Machine-learned estimates follow: all values approximate what the named method would give, and none is a calculation or measurement. Some random noise has been added.

Next is the CuGa2/Si(111) interface with a single vanadium interstitial (remark: an idealized interface), where ML-r2SCAN puts the segregation energy per dopant atom at -0.9 eV.
The ML-r2SCAN functional places the dopant segregation energy for one C atom in an interstitial position at the buried interface of ZrAg (relaxed from COD 1509569)-covered Si(001) (remark: an idealized interface) at -3.87 eV.
Method: ML-HSE06; property: defect-pair binding energy (all species neutral, positive for attraction); structure: the Ti_i defect with the Se_O substitutional defect as its nearest neighbour in Al2O3 (C2/m); value: -0.23 eV.
We report the ML-r2SCAN segregation energy (negative when the best interface site is more stable than a site inside the semiconductor) for the Nb_i defect at the interface of Ru on SiGe(001) (remark: an idealized interface) as about -2.93 eV.
The ML-HSE06 value of the total binding energy (energy released on assembling the neutral cluster from isolated neutral defects) for a vacancy whose nearest neighbours include one Zn and one As in Si (Fd-3m) is about 3.85 eV.
Next is one Pd atom in an interstitial position at the Ni2B/Si(111) interface (remark: an idealized interface), where ML-r2SCAN puts the segregation energy (final minus initial energy as the dopant leaves the semiconductor interior for the best interface site) at -1.9 eV.
The value we adopt for the ML-r2SCAN work of separation (relaxed, with the impurity staying on whichever surface gives the lower energy) of an interface holding a sheet density of 2.9e14 S atoms per cm² between Ag(111) and Mo5Si3(101) (W5Si3 structure) (remark: not checked against measurements) is about 0.9 J/m2.
In ML-HSE06, the pair binding energy (neutral charge states, negative if unbound) associated with a defect pair in SiGe, ordered as zinc blende (the real alloy is random) with O at a site normally held by Si next to the Mn_Ge substitutional defect is 1.8 eV.
The value we adopt for the ML-HSE06 pairwise binding energy of a pair of adjacent defects in Cu2O (Pn-3m) comprising Au substituting for Cu and an extra N atom between lattice sites (remark: all defects neutral) is about 0.5 eV.
Based on ML-HSE06, the overall cluster binding energy (all species neutral, positive when more stable than the fully separated parts) for the vacancy-dopant cluster AsP2V in silicon is estimated at about 5.3 eV.
For the Mo2C/SiGe(001) interface with an interstitial S atom (remark: an idealized interface), ML-r2SCAN gives the interfacial dopant segregation energy as -2.3 eV.
For Pt occupying one In site immediately neighbouring the P monovacancy in zinc-blende InP (remark: all defects neutral), we find the ML-HSE06 pair binding energy to be about 1.0 eV.
